A fitted model's guesses.

## monoclinic Sc8NiCu2 [C2/m]
ML-DFT-r2SCAN results
intraband plasma frequency: 1.57 eV

## LiFe(SO4)F [P21/c]
ML-r²SCAN+U results
remark: without LO-TO splitting
top zone-centre optical mode: 1215 cm^-1